Properties predicted by machine learning (not calculations)

Cu₂Al₂TeS₃ (No. 5), substitutional Co on the Cu site (CoCu); ML-HSE (remark: further charges may be stable); acceptor ionization energy (0/-): 2.48 eV
Y₂CdSe₄ (No. 163); ML-r2SCAN+rVV10; m_h: 0.80 mₑ
Sr3FeO4 (Imma); ML-r2SCAN+U; m_h: 3.22 mₑ
(0001)-oriented TiS surface (No. 194); ML-r²SCAN; work function φ: 4.87 eV
Hf₀.₈₄P₀.₀₉Ge₀.₀₇O₂.₀₄ glass; ML-r2SCAN+rVV10 (remark: a learned potential made the glass); Young's modulus E: 131 GPa
Sb₄SeS₂ (No. 166); ML-r²SCAN; bare plasma frequency ω_pl: 0.95 eV
amorphous Cr74B26 oxynitride with 26% N; ML-r²SCAN (remark: a learned potential made the glass); static relative permittivity: 12.5
CdZnS2 (I-42d), Zn on Cd's site, in the growth that favours it most; ML-r2SCAN+rVV10 with HSE06 band edges (remark: further charges may be stable); defect formation energy at mid-gap: 0.05 eV
Ti₃Br₄Cl₂ (No. 147); ML-r2SCAN+rVV10; effective mass of electrons: 9.2 mₑ
AgMnAlTe3 (Cm); ML-r2SCAN+rVV10 and PBEsol+U; high-frequency dielectric constant ε_∞: 8.2
bcc Ta, isolated P solute atom; ML-r²SCAN; enthalpy of solution from the pure element: -0.73 eV
Hf6P4Ir3N4 (Pm-3); ML-GGA-PBEsol; bulk modulus B: 230 GPa
monolayer GaS on ZrSiSe; ML-r2SCAN+rVV10; energy per unit area to separate the interface into unrelaxed slabs: 0.25 J m-2
In6Ga4Se5S10 (Pnma); ML-r²SCAN; formation energy per atom: -0.76 eV per atom
amorphous Ge76Zr15Fe9 oxide; ML-r2SCAN+rVV10 (remark: a learned potential made the glass); Young's modulus E: 55 GPa
TbGdTe3 (R3m); ML-HSE (remark: 4f levels left out); estimated band-gap energy: 1.37 eV
As₀.₆₁S₀.₃Si₀.₀₉ glass; an ML model of a learned potential; ρ_mass: 3.44 g cm⁻³
KCaFe₅P₇ (No. 26); ML-r²SCAN; formation energy per atom: -0.49 eV per atom
L12 CuAu₃ (111)/orthorhombic GeS (100) stack; ML-r2SCAN+rVV10 with HSE06 band edges (remark: this method failed a lab check); electron Schottky barrier: 0.93 eV
Cu (111) on top of Ti-terminated Ti₅Si₃ (101̄1); ML-r2SCAN+rVV10 (remark: this method failed a lab check); interface separation energy: 3.29 J m-2
LaIr₂B₂C (No. 139); ML-r²SCAN (remark: without LO-TO splitting); highest optical phonon frequency at Γ: 1190 cm^-1
Zr3MoC4 (R-3m), (0001) surface; ML-r²SCAN; work function φ: 3.29 eV
interface of MgS₀.₆₂₅Te₀.₃₇₅ with GaAs₀.₁₈₇₅Sb₀.₈₁₂₅ grown on Zn₀.₀₃Cd₀.₉₇S(001); ML-HSE06 + SOC (remark: this method failed a lab check); CBO (GaAs₀.₁₈₇₅Sb₀.₈₁₂₅ − MgS₀.₆₂₅Te₀.₃₇₅): -0.42 eV
Yb₃GdSc₄As₈ (No. 191); ML-r²SCAN; electron-phonon resistivity at 300 K: 40.7 micro-ohm cm